Estimates, from a fitted model

# ML-estimated coefficient of thermal conductivity [W/(m K)]
AgTbSeO (P4/nmm) 1.65
ScVH4O6 2.52
Si2.1Ru0.9N3.71O0.22 18.6
CsBiS6 0.61
Dy3Al5O12 9.2
SnHgN2 12.6
AlGe2HO6 5.4
Nd2Ni3Se2 4.40
Yb3NbO7 1.59
Pt12P7Pr2 8.2
Tl4Sb2S5 0.57
Cd5Te4S 1.86
Ni2Ti0.25Zr0.75Ga 8.6
Ba6Tl2H9Cl5 1.24
DyZn2Te2AgS2 0.87
Dy0.05Zr1.07Ir0.98Sb0.9 5.9
RhAsS 14.2
P0.15As0.85 5.9
ZnP7Au3 3.57
InCoS3 2.60
RuBi3 3.38
K6Co9H2S13 2.08
SrSbPbS3F 0.72
NdRu2Mg3 17.2